Estimates, from a fitted model

pretty sure the ML-estimated formation enthalpy of NbAl1.74Cu0.26 is -0.44 eV/atom
Parameter used for Cu2Hf — ML-estimated formation energy: -0.23 eV atom⁻¹